README: all listed values are machine-learned estimates of what the stated method would give and should not be cited as calculations or measurements. Some random noise has been added.

The surrogate r2SCAN meta-GGA prediction for the segregation energy (best interface site versus semiconductor bulk, negative values favour pile-up) of one Cu atom in an interstitial position at the junction of palladium (fcc) and silicon (001) (remark: an idealized interface) is -1.5 eV.
If you need the segregation energy (dopant energy at the best interface site minus that inside the semiconductor) for Sb at a site normally held by Si at the nickel monophosphide/silicon (110) interface (remark: an idealized interface), surrogate r2SCAN meta-GGA gives -1.0 eV.
The surrogate r2SCAN meta-GGA functional places the interface segregation energy for substitutional In where palladium meets silicon (110) (remark: an idealized interface) at about -1.72 eV.
The segregation energy (negative when the best interface site is more stable than a site inside the semiconductor) obtained with surrogate r2SCAN meta-GGA for Li at an interstitial site at the junction of lanthanum monogermanide and silicon (001) (remark: an idealized interface) is -0.41 eV.
The surrogate r2SCAN meta-GGA number for the bulk-to-interface segregation energy of the Ti3Rh5/silicon (111) heterointerface hosting the Hf interstitial (remark: an idealized interface) is -3.5 eV.
Within surrogate r2SCAN meta-GGA, the segregation energy (minimum dopant energy over interface sites minus its energy within the semiconductor) for the platinum/silicon (001) interface with Be on a host lattice site (remark: an idealized interface) comes to about -2.0 eV.
Note on the dizirconium silicide/germanium (001) heterointerface hosting substitutional S (remark: an idealized interface): best-site segregation energy with surrogate r2SCAN meta-GGA is -3.2 eV.
The surrogate r2SCAN meta-GGA result for the segregation energy (energy change on moving the dopant from inside the semiconductor to its most stable interface site) of interstitial Pt at the buried interface of molybdenum-covered silicon (111) (remark: an idealized interface) is about -2.5 eV.
The interface segregation energy (referenced to the dopant inside the semiconductor, negative if the best interface site attracts it) that surrogate r2SCAN meta-GGA assigns to the Co_i defect at the plane of contact between HfMo2 and silicon (001) (remark: an idealized interface) is -2.2 eV.
Result for an interface between Hf5Si3 and silicon (111) containing substitutional Ge on the Si site (remark: an idealized interface), surrogate r2SCAN meta-GGA level, segregation energy per dopant atom: -0.2 eV.
The surrogate r2SCAN meta-GGA data give the best-site segregation energy (interface minus semiconductor interior) for S on a host lattice site at the interface of zirconium carbide on silicon (110) (remark: an idealized interface) as -2.7 eV.
Here the energy of segregation (dopant at the optimal interface site minus dopant in the semiconductor) for the N interstitial in the interfacial region of platinum digermanide/silicon (110) (remark: an idealized interface) is given by surrogate r2SCAN meta-GGA as -2.4 eV.
Within the surrogate r2SCAN meta-GGA approximation, the segregation energy per dopant atom for one W atom in an interstitial position at the interface between Ru2Si and germanium (110) (remark: an idealized interface) takes the value -3.3 eV.
The value we adopt for the surrogate r2SCAN meta-GGA interface segregation energy of the Fe_i defect at the rhenium (hcp)/silicon (001) interface (remark: an idealized interface) is -2.84 eV.
In this work, the interfacial dopant segregation energy for a single Sn atom replacing Si at the interface of SiGe (001) with an overlayer of a-Dy0.9Si0.1O1.55 (remark: an idealized interface; a learned potential made the glass) at the surrogate r2SCAN meta-GGA level is about -0.39 eV.
Question: For substitutional Te on the Ge site at the interface of Pt2Ge (Fe2P type) on germanium (111) (remark: an idealized interface), what is the solute segregation energy (energy with the dopant at its preferred interface site less that with it in the semiconductor) in surrogate r2SCAN meta-GGA? Answer: -1.71 eV.
For the Mg-on-Si substitution at the boundary between SiGe (001) and a film of a-SrO (remark: an idealized interface; a learned potential made the glass), the best-site segregation energy at the surrogate r2SCAN meta-GGA level of theory is -1.1 eV.
